Read every value below as a machine-learned estimate of what the stated method would give, not as a calculation or measurement. Some random noise has been added.

Method: surrogate DFT-HSE06; property: Eb (positive means attraction) for neutral pair from neutral constituents; structure: interstitial N next to interstitial N in diamond-cubic Ge (Fd-3m); value: about 1.89 eV.
If you need the relaxed film-substrate work of separation for WO₂(111) coated with Pb(001), with 7.3e14 atoms/cm² of Mg at the boundary (remark: this method has passed no lab check, and failed one on pairs that react), surrogate r2SCAN+rVV10 gives 1.13 J m⁻².
Surrogate DFT-r2SCAN | Sb occupying one Si site where Y₅Sn₃ (relaxed from COD 1527516) meets Si(001) (remark: an idealized interface) | bulk-to-interface transfer energy (dopant energy at the best interface site minus that in the semiconductor) | -1.25 eV
The surrogate DFT-r2SCAN best-site segregation energy for a substitutional P atom at the Re/Si(001) interface (remark: an idealized interface) is about -1.0 eV.
The value we adopt for the surrogate DFT-r2SCAN relaxed separation energy per unit area of Mg(0001) on V-ended V₃Si(001) with 2.8e14 atoms/cm² of B trapped beneath the film (remark: not checked against measurements) is 2.4 J m⁻².
We report the surrogate DFT-HSE06 pair binding energy for neutral defects (positive = bound) for a vanadium interstitial paired with B at the In position in ZnGaInO4 (P2/m, an ordered alloy) as 2.9 eV.
Turning to a silicon dopant on a nitrogen site next to a silicon dopant on a nitrogen site (Si_N–Si_N) in GaN, the surrogate DFT-HSE06 pair binding energy (neutral defects, positive if bound) amounts to about 1.71 eV.
For the E_bind for neutral defects (> 0 is attractive) of As on O's site next to Sc on Ge's site in alpha-quartz GeO2 (P3121), surrogate DFT-HSE06 yields 2.6 eV.
Result for Ag on Si's site next to Sb on Ge's site in zinc-blende SiGe (F-43m, an ordered alloy), surrogate DFT-HSE06 level, E_bind (positive = bound) for neutral pair from neutral constituents: 1.5 eV.
Result for Sb(0001) deposited over Cr at 8.2 atoms per nm² on Si-ended W₅Si₃(110) (remark: not checked against measurements), surrogate DFT-r2SCAN level, interfacial work of separation (both surfaces relaxed, impurity retained by the one that binds it more strongly): 1.57 J m⁻².
The trapping energy (energy released when the neutral cluster binds one more neutral interstitial) for an interstitial Zn atom bound to a vacancy with three B on neighbouring lattice sites in diamond-cubic germanium (#227), according to surrogate DFT-HSE06, is 4.4 eV.
For the pairing energy (positive means attraction) for neutral pair from neutral constituents for a complex of Si incorporated on the N sublattice and vanadium in an interstitial position in wurtzite AlN (P63mc, No. 186), the surrogate DFT-HSE06 value is 5.9 eV.
Surrogate DFT-r2SCAN work of separation after relaxation for Pt(111)/SnO₂(101) with 3.7 atoms/nm² of O between film and substrate (remark: not checked against measurements): 0.6 J m⁻².
Method: surrogate DFT-HSE06; property: complex binding energy for neutral defects (positive = bound); structure: the zirconium–zirconium complex (Zr(Si)–Zr(i)) in zincblende SiGe (an ordered alloy); value: 1.84 eV.
Our surrogate DFT-HSE06 estimate of the binding energy (positive if they attract) (between neutral defects) for the H-Cr pair (H_As–Cr_i) in B3 AlAs is 1.97 eV.
When the Re(0001)/WO₃(010) interface after the addition of 2.7 atoms/nm² of Cl (remark: this method failed a lab check: a work of adhesion's change between two substrates) is treated with surrogate r2SCAN+rVV10, the work of separation (relaxed, with the impurity staying on whichever surface gives the lower energy) is 0.69 J m⁻².
